All results below come from a machine-learned surrogate that estimates what the named method would give; none is a calculation or measurement. Some random noise has been added.

System: Ta₅Si₃ (relaxed from COD 1528331) on SiGe(100) with an extra Ti atom between lattice sites at the interface (remark: an idealized interface); functional: ML-predicted r²SCAN; segregation energy (energy change on moving the dopant from inside the semiconductor to its most stable interface site): about -2.9 eV.
We report the ML-predicted r²SCAN work of adhesion (energy per area to part the interface into relaxed surfaces, leaving the impurity where the energy is lower) for an interface holding 5.7 Cl atoms per square nanometre between TiAl(101) and Ti-terminated Ti₅Si₃(10-11) (Mn5Si3 type) (remark: not checked against measurements) as 0.59 J/m2.
Entry for a complex of a Mn interstitial defect and Bi on the O site in tetragonal SnO: ML-predicted HSE06 Eb (neutral pair from neutral constituents, isolated defects minus complex) = about 0.5 eV.
For Cu(111) on Hf-terminated HfB₂(0001) (aluminium diboride type) with N at a dose of 9.2e14 cm^-2 between them (remark: not checked against measurements), the work of separation (relaxed, with the impurity staying on whichever surface gives the lower energy) at the ML-predicted r²SCAN level of theory is about 2.1 J/m2.
[ML-predicted HSE06] The sequential binding energy (energy with which the preformed neutral cluster holds one further neutral interstitial) for the Ti interstitial added to a dopant-vacancy complex of composition Ga3V in diamond cubic Si (Fd-3m) is 1.8 eV.
When a layer of Sr(111) on a substrate of C-terminated WC(0001) (tungsten carbide type) with N at 0.57 monolayer coverage sandwiched between them (remark: not checked against measurements) is treated with ML-predicted r²SCAN, the relaxed film-substrate work of separation is 3.7 J/m2.
The ML-predicted r²SCAN number for the dopant segregation energy (positive if the dopant prefers the semiconductor interior to every interface site) of substitutional N located at the Ge(110)/PtSi boundary (remark: an idealized interface) is -1.88 eV.
The film-substrate work of separation (including relaxation, with the impurity remaining on the surface where it is more stable) for the CuAu(101)/MoO₂(-101) (tugarinovite type) interface after the addition of Cl at an areal density of 12.9 nm^-2 (remark: not checked against measurements), according to ML-predicted r²SCAN, is about 1.1 J/m2.
Within ML-predicted HSE06, the interstitial-to-cluster binding energy for interstitial Al attached to a vacancy whose nearest neighbours include one S in germanium (Ge) (remark: all defects neutral) comes to about 4.9 eV.
The entry for NbPt₂ on SiGe(110) with the Ti interstitial at the interface (remark: an idealized interface) records the ML-predicted r²SCAN segregation energy (minimum dopant energy over interface sites minus its energy within the semiconductor) as -2.20 eV.
Estimated pair binding energy for neutral defects (positive = bound) for the Ag_i-Cl_Ge complex in diamond-cubic Ge (ML-predicted HSE06): 2.04 eV.
